# Surrogate-model predictions for real and hypothetical materials (not simulated directly)

Within ML-r²SCAN, amorphous Sb₁₆As₁₂Se₇₂ (remark: a learned potential made the glass) is found to have a static dielectric constant of 16.1.
Within ML-r²SCAN, amorphous Ga68Hf32 oxynitride with 55% N (remark: a learned potential made the glass) is found to have a static dielectric constant of 16.9.
amorphous Ge₃₉Sb₆Te₃₀Se₂₅ was studied in ML-r²SCAN (remark: a learned potential made the glass), where its static dielectric constant equals 25.6.
amorphous Ge₃₂In₇Se₆₁ was studied in ML-r²SCAN (remark: a learned potential made the glass), where its static dielectric constant equals 12.5.
amorphous 23.8Ta₂O₅–38.1TiO₂–25.9HfO₂–12.2La₂O₃ (mol%) was studied in ML-r²SCAN (remark: a learned potential made the glass), where its static dielectric constant equals 22.1.
Within ML-r²SCAN, amorphous Te61Pb39 oxide (remark: a learned potential made the glass) is found to have a static dielectric constant of 21.5.
amorphous In₇Ga₁₃S₈₀ was studied in ML-r²SCAN (remark: a learned potential made the glass), where its static dielectric constant equals 8.5.
Within ML-r²SCAN, amorphous 81GeO₂–19ZnO (mol%) (remark: a learned potential made the glass) is found to have a static dielectric constant of 7.37.
Within ML-r²SCAN, amorphous 45.6SnO₂–37.4ZnO–8.8In₂O₃–8.2Ga₂O₃ (mol%) (remark: a learned potential made the glass) is found to have a static dielectric constant of 14.5.
Within ML-r²SCAN, amorphous 57WO₃–30MgO–13HfO₂ (mol%) (remark: a learned potential made the glass) is found to have a static dielectric constant of 10.6.
amorphous Ta41Ba36Fe13Ti10 oxide was studied in ML-r²SCAN (remark: a learned potential made the glass), where its static dielectric constant equals 15.2.
amorphous 80.4La₂O₃–6.5Ga₂O₃–13.1SiO₂ (mol%) was studied in ML-r²SCAN (remark: a learned potential made the glass), where its static dielectric constant equals 24.4.
amorphous Zn41Si40Ge19 oxide was studied in ML-r²SCAN (remark: a learned potential made the glass), where its static dielectric constant equals 7.43.
Within ML-r²SCAN, amorphous Si92Ni8 oxide (remark: a learned potential made the glass) is found to have a static dielectric constant of 3.99.
Within ML-r²SCAN, amorphous 80.2WO₃–19.8Al₂O₃ (mol%) (remark: a learned potential made the glass) is found to have a static dielectric constant of 7.9.
amorphous 86.4HfO₂–8Al₂O₃–5.7Nb₂O₅ (mol%) was studied in ML-r²SCAN (remark: a learned potential made the glass), where its static dielectric constant equals 18.5.